Machine-learned estimates follow: all values approximate what the named method would give, and none is a calculation or measurement. Some random noise has been added.

Estimated r2SCAN solute segregation energy (energy with the dopant at its preferred interface site less that with it in the semiconductor) for the W_i defect at the interface that Si(001) forms with amorphous Sc0.6La0.4O1.5 (remark: an idealized interface; a learned potential made the glass): about -1.11 eV.
Property: bulk-to-interface segregation energy; system: an extra Mn atom between lattice sites at the interface of NbPt2 on Si(110) (remark: an idealized interface); estimated r2SCAN value: -1.3 eV.
Estimated r2SCAN puts the segregation energy (negative when the best interface site is more stable than a site inside the semiconductor) for H at an interstitial site at the interface of Be on Si(110) (remark: an idealized interface) at -0.9 eV.
As for a single C interstitial at the plane of contact between Zr5Ge3 and Ge(111) (remark: an idealized interface), the best-site segregation energy (interface minus semiconductor interior) with estimated r2SCAN comes out at about -6.8 eV.
In this work, the energy of segregation (dopant at the optimal interface site minus dopant in the semiconductor) for interstitial Li placed at the Zr5Ge3 (Mn5Si3 type)-on-Si(111) interface (remark: an idealized interface) at the estimated r2SCAN level is about -1.08 eV.
The predicted interface segregation energy (lowest-energy interface site minus semiconductor bulk site) for HfN on Si(110) with the Zr_i defect at the interface (remark: an idealized interface), using estimated r2SCAN, is about -1.31 eV.
As for a substitutional Bi atom at the junction of Sn and Si(111) (remark: an idealized interface), the segregation energy per atom (most stable interface position minus a position inside the semiconductor) with estimated r2SCAN comes out at -1.5 eV.
Within estimated r2SCAN, the segregation energy (energy change on moving the dopant from inside the semiconductor to its most stable interface site) for the H_i defect at the buried interface of NbNi3-covered Si(111) (remark: an idealized interface) comes to -0.6 eV.
When one Fe atom in an interstitial position at the interface of Si(111) with an overlayer of TiAl2 (relaxed from COD 1528043) (remark: an idealized interface) is treated with estimated r2SCAN, the bulk-to-interface segregation energy is -2.21 eV.
For the segregation energy per dopant atom for a single As atom replacing Si placed at the V3Ge-on-SiGe(001) interface (remark: an idealized interface), the estimated r2SCAN value is about -1.6 eV.
Density functional theory with estimated r2SCAN puts the interfacial segregation energy (energy at the preferred interface site, taking the semiconductor interior as zero) for the Mo interstitial where Au2Ga (relaxed from COD 1510410) meets Ge(001) (remark: an idealized interface) at -2.6 eV.
System: an extra Ag atom between lattice sites at the plane of contact between ZrGe (FeB type) and SiGe(001) (remark: an idealized interface); functional: estimated r2SCAN; interface segregation energy (referenced to the dopant inside the semiconductor, negative if the best interface site attracts it): -2.4 eV.
The value we adopt for the estimated r2SCAN dopant segregation energy of an interstitial Mn atom at the buried interface of Ca5Ge3-covered Si(001) (remark: an idealized interface) is -1.0 eV.
As for Zr at an interstitial site placed at the PdCoO2 (delafossite)-on-Si(111) interface (remark: an idealized interface), the segregation energy (negative when the best interface site is more stable than a site inside the semiconductor) with estimated r2SCAN comes out at -3.2 eV.
